Learned estimates of DFT results for known or invented materials (not calculations).

ML-DFT (r2SCAN) run on Cr2Zn9Mg3CaS16 in Pmm2, #25 finished: predicted least direct gap slope with log volume = 0.06 eV
ML-DFT (r2SCAN) run on CaNd2RhO6 in P21/c (remark: 4f levels left out) finished: predicted least direct gap slope with log volume = 0.72 eV
ML-DFT (r2SCAN) run on cadmium osmium oxide Cd2Os2O7 in Fd-3m, #227 finished: predicted least direct gap slope with log volume = 1.62 eV
ML-r²SCAN+U run on MnV3Si6O24 in P1, #1 finished: predicted least direct gap slope with log volume = -0.09 eV
ML-r²SCAN+rVV10 run on Cd3Be3Mg2Te4Se4 in P21/m, #11 finished: predicted least direct gap slope with log volume = -1.44 eV
ML-DFT (r2SCAN) run on SrGeF6 in R-3, #148 finished: predicted least direct gap slope with log volume = -1.42 eV
ML-DFT (r2SCAN) run on Re2V2RaBaO14 in P2/c, #13 finished: predicted least direct gap slope with log volume = -0.06 eV
ML-DFT (r2SCAN) run on VZrAt6 in P-31m, #162 finished: predicted least direct gap slope with log volume = 0.88 eV
ML-r²SCAN+rVV10 run on Cd3TlNb4I3Br11 in P21/m, #11 finished: predicted least direct gap slope with log volume = 0.38 eV
ML-DFT (r2SCAN) run on CsTiAl13Ge3O28 in F-43m finished: predicted least direct gap slope with log volume = -4.01 eV
ML-r²SCAN+U run on BGaO3 in Pm-3m, #221 finished: predicted least direct gap slope with log volume = -10.32 eV
ML-r²SCAN+U run on potassium sodium silver fluoride K2NaAgF6 in I4/mmm, #139 finished: predicted least direct gap slope with log volume = 0.31 eV
ML-DFT (r2SCAN) run on yttrium fluoride YF3 in P-3c1, #165 finished: predicted least direct gap slope with log volume = -4.89 eV
ML-DFT (r2SCAN) run on SrZrSi2Pd2O9 in R3, #146 finished: predicted least direct gap slope with log volume = -1.56 eV
ML-r²SCAN+rVV10 run on Be24H26Br2Si2 in P-1, #2 finished: predicted least direct gap slope with log volume = 1.16 eV
ML-DFT (r2SCAN) run on lanthanum calcium platinum oxide La2CaPtO6 in Pmma, #51 finished: predicted least direct gap slope with log volume = -2.59 eV
ML-r²SCAN+U run on NiMgGeO4 in P4122, #91 finished: predicted least direct gap slope with log volume = -5.94 eV
ML-r²SCAN+rVV10 run on BeBr2 in Ibam finished: predicted least direct gap slope with log volume = 2.20 eV
ML-r²SCAN+U run on copper indium fluoride CuInF6 in P-1, #2 finished: predicted least direct gap slope with log volume = -0.43 eV
ML-r²SCAN+rVV10 run on GeP2O3S3 in R3, #146 finished: predicted least direct gap slope with log volume = 1.09 eV
ML-r²SCAN+rVV10 run on ordered Ba0.25Sr0.5Ca0.25Se in P2/m, #10 finished: predicted least direct gap slope with log volume = 2.16 eV
ML-r²SCAN+rVV10 run on AlSbTe3 in P3m1, #156 finished: predicted least direct gap slope with log volume = 1.15 eV
ML-DFT (r2SCAN) run on strontium hafnium zirconium oxide Sr3HfZr2O9 in P-3m1, #164 finished: predicted least direct gap slope with log volume = -1.76 eV
ML-DFT (r2SCAN) run on BaSb2O4 in P42/mbc, #135 finished: predicted least direct gap slope with log volume = 1.54 eV
ML-DFT (r2SCAN) run on La2MgHfO6 in P21/c finished: predicted least direct gap slope with log volume = -1.02 eV
ML-DFT (r2SCAN) run on RhAlLi3SrF11 in P-1, #2 finished: predicted least direct gap slope with log volume = -1.22 eV
ML-DFT (r2SCAN) run on Ba3MgTiWO9 in P63mc finished: predicted least direct gap slope with log volume = -0.12 eV
ML-r²SCAN+rVV10 run on C10H12KN4O4 in P-1 finished: predicted least direct gap slope with log volume = 0.73 eV
ML-DFT (r2SCAN) run on LaAgSeS in Cc, #9 finished: predicted least direct gap slope with log volume = 0.59 eV
ML-DFT (r2SCAN) run on Pb3Cu3As4O16 in C2/c, #15 finished: predicted least direct gap slope with log volume = 0.03 eV
ML-DFT (r2SCAN) run on LiGe2P3 in Cmc21, #36 finished: predicted least direct gap slope with log volume = 0.49 eV